Estimated by a model fitted to DFT

rhombohedral LaAlO3 (R-3c), Cl on O's site next to Ga on La's site | estimated HSE06 hybrid DFT (remark: shallow levels aren't counted) | transition level above valence band (+3/+2): 0.11 eV
4H-SiC (P63mc), Bi on Si's site next to a vacancy of C | ML-predicted HSE06 hybrid DFT | binding energy (positive if they attract) (Bi_Si(+1) + v_C(0) → Bi_Si–v_C(+1)): 2.58 eV
rutile GeO2 (No. 136), complex formed by a Mn interstitial and C substituting for O | ML-predicted HSE06 hybrid DFT | binding energy (positive if they attract) (C_O(+1) + Mn_i(+2) → C_O–Mn_i(+3)): 1.79 eV
α-Al2O3 (R-3c), Cd on Al's site next to Cl on O's site | ML-estimated HSE06 hybrid DFT | binding energy (positive if they attract) (Cd_Al(-1) + Cl_O(+1) → Cd_Al–Cl_O(0)): 0.85 eV
Si2N2O (No. 36), complex formed by the Si vacancy and Se substituting for N | estimated HSE06 hybrid DFT | binding energy (positive if they attract) (Se_N(+1) + v_Si(-2) → Se_N–v_Si(-1)): 4.47 eV
diamond cubic Si (No. 227), complex formed by a substitutional Pt dopant and a substitutional Ag dopant | ML-HSE06 hybrid DFT (remark: shallow levels aren't counted) | transition level above valence band (0/-1): 0.62 eV
HfO2 (Pca21), Fe on Hf's site next to S on O's site | surrogate HSE06 hybrid DFT | binding energy (positive if they attract) (Fe_Hf(+1) + S_O(+6) → Fe_Hf–S_O(+7)): 1.12 eV
HfSiO4 (No. 141), complex formed by a Na interstitial and a Mn interstitial | ML-estimated HSE06 hybrid DFT (remark: shallow levels aren't counted) | transition level above valence band (+1/0): 5.12 eV
ZrSiO4 (No. 141), C_i migration, zircon-type, q = 0 | estimated r2SCAN meta-GGA | migration barrier: 1.58 eV
α-quartz SiO2, complex formed by Sr substituting for Si and P substituting for Si | ML-estimated HSE06 hybrid DFT | binding energy (positive if they attract) (P_Si(+1) + Sr_Si(0) → P_Si–Sr_Si(+1)): 1.19 eV
rutile (TiO2), complex formed by a H interstitial and P substituting for Ti | ML-predicted HSE06 hybrid DFT | binding energy (positive if they attract) (Fermi level at mid-gap): 0.25 eV
YOF (No. 166), Fe_i migration, rhombohedral, q = 0 | surrogate r2SCAN meta-GGA | migration barrier: 1.63 eV